These calculated values have been blurred a little, so none is exact.

The approximate hybrid DFT (HSE06) functional places the metastable transition level below conduction band (+1/0) for a magnesium–vacancy defect pair (MgTi–VO) in antiferrodistortive STO (remark: sensitive to the host's soft mode; the perfect host can distort, which the reference lacks) at 2.6 eV.
The predicted metastable transition level below conduction band (+6/+5) for a nitrogen–silicon defect pair (NO–SiHf) in HfZrO₄ (HZO) (Pc, long-range-ordered alloy) (remark: N_O–Si_Hf(+5) has rearranged away from the named sites; N_O–Si_Hf(+5) may not be converged), using approximate hybrid DFT (HSE06), is 4.82 eV.
Property: metastable transition level below conduction band (+1/0); system: a fluorine–germanium defect pair (FO–GeZr) in monoclinic zirconium dioxide (P2₁/c); approximate hybrid DFT (HSE06) value: 1.77 eV.
The short answer is that the approximate hybrid DFT (HSE06) metastable transition level below conduction band (-2/-3) for a tantalum–yttrium defect pair (TaHf–YHf) in HfZrO₄ (HZO) (Pc, long-range-ordered alloy) is about 0.18 eV.
